crystal; functional; electron barrier [eV]
Au(001) coating on bismite-structured Bi2O3(010); ML-r2SCAN+rVV10 with HSE06 band edges; 1.68
CuAu(101) coating on rhombohedral perovskite-structured LaAlO3(10−14); ML-r2SCAN+rVV10 with HSE06 band edges; 1.84
Cu(111) coating on fluorite-structured CaF2(110); ML-r2SCAN+rVV10 with HSE06 band edges; 4.63
Cu3Au(111) coating on C(110) (diamond type); ML-r2SCAN+rVV10 with HSE06 band edges; 4.06